BaCa2V2O8 (space group R-3m) / ML-r2SCAN shifted to the HSE06 gap / Abbe number: 31
LiTlI$_4$ (space group I-4, #82) / ML-r2SCAN+rVV10 shifted to the HSE06 gap / Abbe number: 5.3
RbLiBaCl$_4$ (space group P2$_1$/m, #11) / ML-r2SCAN+rVV10 shifted to the HSE06 gap / Abbe number: 48
calcium pyrotantalate (Ca$_2$Ta$_2$O$_7$) (space group C2/m, #12) / ML-r2SCAN shifted to the HSE06 gap / Abbe number: 44
Rb3BiV2O8 (space group P-3m1) / ML-r2SCAN shifted to the HSE06 gap + SOC / Abbe number: 20
Na2CrO(P2O7) (space group I-4) / ML-r2SCAN+U shifted to the HSE06 gap / Abbe number: 13
LaCuOS (space group P4/nmm) / ML-r2SCAN shifted to the HSE06 gap / Abbe number: 14
C$_{16}$H$_{11}$NO$_2$ (space group P-1, #2) / ML-r2SCAN+rVV10 shifted to the HSE06 gap / Abbe number: 11
Cs28La2C37Se2O5 (space group Pmn21) / ML-r2SCAN+rVV10 shifted to the HSE06 gap / Abbe number: 12
Rb3Mn2Zn3Sb3Br3Cl19 (space group C2/c) / ML-r2SCAN+U+rVV10 shifted to the HSE06 gap / Abbe number: 18
KBaHf6N9 (space group P312) / ML-r2SCAN shifted to the HSE06 gap / Abbe number: 13
FrK$_4$I$_5$ (space group Immm, #71) / ML-r2SCAN+rVV10 shifted to the HSE06 gap / Abbe number: 28